Estimates, from a fitted model

Columns: ML-estimated C_11 [gigapascals]; ML-estimated hardness [GPa]; ML-estimated bulk modulus [GPa]; ML-estimated enthalpy of formation [eV/atom]
TiSiO4, 338, 15, 173, -3.20
Rb0.05Cs1.95HfI6, 19.6, 0.70, 12.0, -1.47
CoAu₂O₄, 221, 6.5, 135, -0.50
PtW₃, 580, 10, 343, -0.07
CsBaF₃, 66, 0.9, 36.6, -3.64
In₃AsSe₃, 53, 2.4, 31.5, -0.57
TbGdCo2B2O3, 283, 10, 164, -2.16
Ni0.7Cd0.3F2, 139, 2.6, 100, -2.29
Zr₃AlF₁₅, 144, 5.3, 74, -3.94
Ba₀.₈₇Sr₀.₁₃MoO₄, 99, 3.1, 58, -2.67
BaNaF₃, 101, 1.0, 55, -3.71
Sc₅P₂Si, 184, 8, 94, -1.24
ordered Mg₀.₅Zn₀.₅, 88, 2.4, 52, -0.12
Te2AsF11, 24.8, 1.7, 16.9, -2.09
Zr2CoNi2C, 302, 10, 182, -0.57
SmRu₄Sb₁₂, 175, 4.7, 100, -0.35
hexagonal Li₀.₃Na₂.₇Sb (space group P6₃/mmc), 45.8, 1.6, 22.4, -0.55
Ba₃Mg₂Cd₄Te₉, 55, 1.4, 31.6, -1.11
Be2P7, 169, 8, 76, -0.31
Sr₂ZnScAsO₃, 171, 5.8, 88, -2.60
Br2O3 (space group R-3c), 34.4, 1.6, 16.9, -0.03
Tb₀.₂₅Y₀.₇₅Ag, 101, 1.7, 69, -0.29
Ni₀.₁₉Au₀.₈₁, 204, 1.9, 172, 0.03
MnAlGa₂, 162, 4.5, 93, -0.19
SrAl₉Cu₂, 127, 5.5, 78, -0.20
LiPr, 34.8, 0.59, 24.1, -0.02
tetragonal NaBiF₄ (space group I4₁/a), 91, 1.4, 54, -2.61
cubic Sc₂Zr₂O₇ (space group Fd3̄m), 343, 13, 180, -3.79
Na₃Ce₂, 20.5, 0.48, 13.4, 0.07
Nb₃.₅₈Si₀.₄₂, 271, 7.2, 181, -0.19
Be₃Zn₄S₇, 137, 3.8, 88, -1.10
TbYNi, 79, 2.5, 59, -0.32